Surrogate-model predictions

- Si-I, N_{i}-Co_{i} complex: ML-predicted HSE06 hybrid DFT E_bind (energy cost of separating the pair) for Co_{i}⁺ + N_{i}⁻ → (Co_{i}–N_{i})⁰ 1.56 eV
- beta-Si3N4 [P63/m], As on N's site next to Sr on Si's site: estimated HSE06 hybrid DFT (remark: shallow levels aren't counted) (0/-) defect level above the top of the valence band 2.72 eV
- 2H-WSe2, Si_{W}-Re_{W} complex: ML-HSE06 hybrid DFT E_bind (energy cost of separating the pair) for Re_{W}⁺ + Si_{W}⁻ → (Re_{W}–Si_{W})⁰ 0.37 eV
- 4H-SiC [P6_3mc, #186], V_{Si}-Si_{C} complex: estimated HSE06 hybrid DFT (remark: shallow levels aren't counted) (0/-) defect level above the top of the valence band 1.48 eV
- ZB GaAs, Zn_{Ga}-K_{Ga} complex: estimated HSE06 hybrid DFT (remark: shallow levels aren't counted) (-/2-) defect level above the top of the valence band 0.72 eV
- Ge-I, Li_{i}-Co_{i} complex: estimated HSE06 hybrid DFT (remark: shallow levels aren't counted) (2+/0) defect level above the top of the valence band 0.65 eV
- α-Al2O3 [R-3c, #167], Se_{O}-Mg_{Al} complex: surrogate HSE06 hybrid DFT (remark: shallow levels aren't counted) (+/0) defect level above the top of the valence band 1.86 eV
- 2H-WS2, Fe_{i}-Mo_{W} complex: ML-estimated HSE06 hybrid DFT E_bind (energy cost of separating the pair) for Fermi level at the conduction band minimum -0.05 eV
- InGaZnO4 (indium gallium zinc oxide) [P2/m, #10], F_{i}-Ti_{Ga} complex, ordered mixed crystal: estimated HSE06 hybrid DFT E_bind (energy cost of separating the pair) for neutral defects 2.72 eV
- zinc-blende ZnTe, migration of the La_{Zn}–V_{Zn} pair, singly negative: ML-r2SCAN meta-GGA migration barrier 1.65 eV
- rutile SnO2 [P4_2/mnm, #136], O_{i}-Mg_{Sn} complex: surrogate HSE06 hybrid DFT E_bind (energy cost of separating the pair) for neutral defects 2.31 eV
- zircon-type HfSiO4, H_{i}-W_{Si} complex: ML-HSE06 hybrid DFT E_bind (energy cost of separating the pair) for neutral defects 2.79 eV